Estimates, from a fitted model

Columns: ML-estimated thermionic work function [electron volts]; ML-estimated Debye temperature θ_D [K]
MnPdO$_{2}$ | 4.82 390
HoNaSe$_{2}$ | 4.56 250
ClPd$_{6}$ | 5.05 260
Nd0.15Pr0.85B5.87 | 2.89 680
BaTa$_{2}$S$_{6}$ | 4.68 220
MgIn$_{2}$TeSe$_{3}$ | 5.17 190
vanadium digermanide | 4.64 490
Pr$_{2}$Fe$_{2}$PdSeS$_{6}$ | 4.95 260
CsNaO | 2.44 200
Nb$_{0.99}$V$_{0.01}$C (Fm$\bar{3}$m) | 4.02 790
CrBe$_{5}$ | 4.64 1000
scandium hexaboride | 5.21 810
Mg$_{7}$Te$_{8}$ | 4.95 190
Al$_{4}$Te$_{11}$ | 5.04 180
La0.62Ba0.38B6 | 2.51 800
Ga$_{0.4}$Fe$_{0.6}$ | 4.35 360